# Machine-learning estimates for real and hypothetical materials

ML-r2SCAN+rVV10 run on Rh(111) on W2C(101) (remark: this method failed a lab check) finished: interfacial work of separation = 4.65 J/m^2